crystal, space group, functional, remark, result
vanadium (110) bonded to zinc tungstate (010) (wolframite structure), -, ML-r²SCAN+rVV10, this method failed a lab check, interfacial work of adhesion (bounded above by 2γ of the metal) 2.51 J/m2
monoclinic HfNb2Al4Pd13, Cm, ML-r2SCAN, -, smallest principal Drude plasma energy ħω_p 2.29 eV
Tl(0001) on MoN(10−11) (δ-MoN structure), -, ML-r²SCAN+rVV10, this method failed a lab check, equilibrium contact angle 0 deg
La2Pt4Ga3Ge, P-4m2, ML-r2SCAN, -, worst-axis ρ0λ 54 ×10⁻¹⁶ Ω m²